Predictions of a model fitted to DFT for known or invented materials (not first-principles results):

AgP4N7 (Pmn21); ML-r2SCAN+rVV10; enthalpy of formation -0.39 eV atom⁻¹
Rb4In7GaGe4Sb4 (R3m); ML-r2SCAN+rVV10; predicted E_g 0.14 eV
Ag2ZnGeTe3Se (Cm), neutral V_Zn, Zn-rich conditions; ML-r2SCAN+rVV10; formation enthalpy 1.45 eV
PdCu14Ge (Amm2), (001) surface; ML-RPBE; ΔE_H (RPBE) -0.08 eV
SrIrGa2 (R-3m); ML-DFT-r2SCAN; enthalpy of formation -0.60 eV atom⁻¹
NaAuS2(110) slab (I-42d); ML-r2SCAN+rVV10; ionization potential 5.55 eV
CdIn2O4(100) slab (I-4); ML-DFT-r2SCAN; ionization potential 6.33 eV
In<sub>2</sub>O<sub>3</sub>/Al<sub>2</sub>O<sub>3</sub>-doped SiO<sub>2</sub> glass (6.7 mol% In<sub>2</sub>O<sub>3</sub> and 4.4 mol% Al<sub>2</sub>O<sub>3</sub>); ML-r2SCAN with HSE06's shift (remark: a learned potential made the glass; this method failed a lab check); predicted Tauc gap 5.14 eV
LiGaSe2 (I-42d); ML-r2SCAN and HSE06; static relative permittivity 7.8
MnCr2Se6(121) slab (P-1); ML-DFT-r2SCAN; surface energy per unit area 0.29 J/m2
Ba2MgScZn2 (P-3m1); ML-DFT-r2SCAN; Drude plasma energy ħΩ_p 2.74 eV
Sr3MgSiN4 (Pnna); ML-DFT-r2SCAN; average linear thermal expansion coefficient at room temperature 9.7 10⁻⁶/K
a-Zn27.7Hf15.5Si3.8O26.5N26.5; ML-DFT-r2SCAN (remark: a learned potential made the glass); static dielectric constant ε_0 17.5
Ba2PuHfO6 (R-3), (10-11) surface, from the bulk band edges; ML-DFT-HSE06; ionization potential 4.43 eV
monolayer HfS2 on Ni(100); ML-r2SCAN+rVV10; unrelaxed work of adhesion 1.76 J/m2
Bi2CrGaF6 (R3), at 300 K; ML-r2SCAN+U; isotopically pure lattice thermal conductivity 0.98 W/(m K)